Sc2GeSe4 [Fd-3m, cubic], vanadium on the germanium site, growth conditions giving the lowest defect formation energy | ML-r2SCAN+rVV10 with HSE06 band edges (remark: further charges may be stable) | formation energy (EF = Eg/2): 0.68 eV
TiZr2Ru4Sb4 [I-42m] | ML-r²SCAN (remark: without LO-TO splitting) | highest Γ-point phonon frequency: 259 cm-1
β-Al0.25Ga1.75O3–β-Al0.25In0.5Ga1.25O3 heterointerface, coherently strained to (010)-oriented β-Al1.25In0.25Ga0.5O3 | an ML model of a dielectric-dependent hybrid + spin-orbit coupling (remark: this method failed a lab check) | conduction band lineup (second layer measured from the first layer): -0.60 eV
ZnCaLi [C2/m, monoclinic], (20-1) slab | ML-r²SCAN | vacuum work function: 2.77 eV
Pt2RhBa8 [C2/m, monoclinic], (131) slab | an ML model of the study of adsorption in HSE06+D4 (starting from r2SCAN's structures) | E_ads of CO (HSE06+D4): -1.54 eV
film of rhombohedral Ba2NF(0001) on cubic BaSnO3(100) | ML-r2SCAN+rVV10 with HSE06 band edges | valence band lineup (film measured from the substrate): 2.85 eV
I41/amd LuVO4(100) on P63/mmc BN(0001) | ML-r2SCAN+rVV10 (remark: this method failed a lab check) | interfacial work of separation: 0.34 J m-2
cesium chloride [Fm-3m, cubic] | ML-r²SCAN | clamped-ion permittivity ε∞ computed with the r2SCAN functional: 2.36
monolayer MoSi2N4 on Nb2CS2 | ML-r2SCAN+rVV10 | work per unit area to rigidly separate the interface: 0.33 J m-2
Sc2O2I2 [P-1, triclinic], (10-2) slab | ML-r2SCAN+rVV10 | ionization potential (IP): 6.24 eV
Ni3Ru on amorphous Al2O3 | ML-r²SCAN (remark: a learned potential made the glass) | unrelaxed Wad: 1.57 J m-2
hexagonal VB2(10-12) on a cubic Gd3Ga5O12(110) substrate | ML-r2SCAN+rVV10 (remark: this method failed a lab check) | interfacial work of separation: 2.77 J m-2